Crystal  Symmetry  Method  Hole mass (along c) [m_e]
CaBi2Te(BTe3)2  Pnma  ML-r2SCAN+rVV10  1.34
Gd<sub>2</sub>YSbO<sub>7</sub>  P-4, tetragonal  ML-r2SCAN+U  5.5
Sc<sub>2</sub>PoRuBr<sub>12</sub>  Fdd2, orthorhombic  ML-r2SCAN+rVV10  11.9
AgCoRhF<sub>6</sub>  P312, trigonal  ML-r2SCAN+U  4.4
ZnCaPdF<sub>6</sub>  P-31c, trigonal  ML-r2SCAN+U  13.5
Ca<sub>3</sub>BN<sub>3</sub>  P4/mmm, tetragonal  ML-r2SCAN  3.9
La2CeNiO6  C2  ML-r2SCAN+U  2.48
Ca<sub>16</sub>Te<sub>7</sub>S<sub>8</sub>O  C2/c, monoclinic  ML-r2SCAN  1.02
Ba<sub>3</sub>MgS<sub>4</sub>  Pmmm, orthorhombic  ML-r2SCAN  1.08
NiAlF<sub>6</sub>  R-3, rhombohedral  ML-r2SCAN+U  7.4
Na<sub>2</sub>V<sub>2</sub>CdPbBr<sub>12</sub>  P2<sub>1</sub>2<sub>1</sub>2<sub>1</sub>, orthorhombic  ML-r2SCAN+rVV10  7.7
YAgO<sub>2</sub>  R-3m, rhombohedral  ML-r2SCAN  2.07
Sr<sub>3</sub>GaCAsCl<sub>2</sub>  Pnma, orthorhombic  ML-r2SCAN  2.47
CeMgMo<sub>4</sub>F<sub>26</sub>  C2/m, monoclinic  ML-r2SCAN+U  17.4
Ba2CaTe3  Fddd  ML-r2SCAN+rVV10  0.72
Hg<sub>2</sub>GeTe<sub>4</sub>  I-42m, tetragonal  ML-r2SCAN+rVV10  0.45
SrSb<sub>2</sub>Te<sub>4</sub>  Cmcm, orthorhombic  ML-r2SCAN+rVV10  0.30
BaMgV<sub>2</sub>O<sub>7</sub>  Pnma, orthorhombic  ML-r2SCAN  10.2
Li<sub>2</sub>TlBi<sub>3</sub>Se<sub>6</sub>  C2/m, monoclinic  ML-r2SCAN  0.36
La<sub>4</sub>Cu<sub>4</sub>O<sub>4</sub>Te<sub>3</sub>S  P4mm, tetragonal  ML-r2SCAN  4.3
Fr<sub>2</sub>Pd<sub>3</sub>S<sub>4</sub>  Fmmm, orthorhombic  ML-r2SCAN+rVV10  4.2
AgAsO<sub>2</sub>  Pbcm, orthorhombic  ML-r2SCAN  1.58
AgGeRhF<sub>6</sub>  P312, trigonal  ML-r2SCAN+U  5.1
V2WO8  Cmm2  ML-r2SCAN+rVV10  1.93